# Predictions of a model fitted to DFT (not first-principles results)

We ran ML-r2SCAN meta-GGA on Ca<sub>2</sub>Pd<sub>2</sub>Zn<sub>15</sub> [No. 166] and found that its Drude plasma frequency is 4.52 eV. We ran ML-r2SCAN meta-GGA on Hf<sub>5</sub>Zr<sub>10</sub>S<sub>22</sub> [No. 150] and found that its Drude plasma frequency is 1.62 eV.